ML estimates for possibly hypothetical materials (not simulated directly):

When Cr3TeI3Cl4 (space group P3m1, No. 156) is calculated with ML-r²SCAN, the electronic contribution to the dielectric constant from r2SCAN is 5.51.